Estimated by a model fitted to DFT

Within estimated r2SCAN+rVV10, the CaSnO3(001)–Al(111) interface (remark: this method failed a lab check: a work of adhesion's change between two substrates) is found to have an ideal work of separation of 1.9 J m⁻².
Within estimated r2SCAN+rVV10, BaZrO3(100) [Pm-3m] on ZnAl2O4(100) [Fd-3m] is found to have an ideal work of separation of 2.2 J m⁻².